Compound; Space group; Case; Theory; Result
monoclinic Ba4CaPu2Mn3O15; P2_1; -; ML-r2SCAN+U; volume 14.3 Å³/atom
NiMnLa2O6; P21/c; -; ML-r2SCAN+U; gap slope with pressure 12 meV/GPa
Mn2CrVSe6; R3; -; ML-DFT (r2SCAN); magnetisation 0.756 T
MgPtGa4; Cmcm; -; ML-DFT (r2SCAN); daylight through a 10 nm film 13.7 %
orthorhombic O9H14Cl4; Fmmm; -; ML-r2SCAN with spin–orbit coupling; valence spin splitting coefficient α 0.0000 eV Å
monoclinic Y3Ir2Sn4; C2/m; -; ML-DFT (r2SCAN); mean interband ε2 from 800 to 2500 nm 28.3
Zr2LiN3; Cmc21; (310) surface; ML-DFT (r2SCAN); predicted gap at face 1.40 eV
monoclinic La8Nb5Fe3Pd2Pt; C2/m; -; ML-r2SCAN+rVV10; interband ε2 (1 eV) 43.9
monoclinic La2CaZrO6; P2_1/c; absolute temperature 300 K; ML-DFT (r2SCAN); median speed (heat carriers) 2.97 km/s
orthorhombic Al3Ir2Si3; Cmcm; -; ML-DFT (r2SCAN); colour CIELAB (L*) 72.9
orthorhombic CaYScO4; Pnma; -; ML-DFT (r2SCAN); electron density of states mass 1.15 m_e
rhombohedral LaGaF6; R-3; -; ML-DFT (r2SCAN); minimum lattice thermal conductivity 0.713 W/(m K)
monoclinic MgZn2NiO4; Pc; -; ML-hybrid DFT (HSE06); birefringence 0.021
NiGaSn4; Immm; -; ML-DFT (r2SCAN); net magnetic moment 0.000 μB/atom
tetragonal TaIr2Ge; P4/mmm; -; ML-DFT (r2SCAN); elastic constant (C44) 113.5 GPa
orthorhombic TmScS3; Pnma; -; ML-r2SCAN shifted to the HSE06 gap with spin–orbit coupling; birefringence at long wavelengths 0.078